* Ho2CuSi4O12 [P-1]: ML-r2SCAN shear modulus μ 51 GPa
* MoSe2(0001)/ZrSe3(001): ML-r2SCAN+rVV10 with HSE06 band edges VBM of MoSe2 relative to ZrSe3 0.37 eV
* film of Ti(0001) on Ni2Si(210) (Co2Si type): ML-r2SCAN+rVV10 (remark: this method failed a lab check) work of separation (WoS) 4.67 J m⁻²
* AcSeF [R-3]: ML-r2SCAN electronic dielectric constant 4.73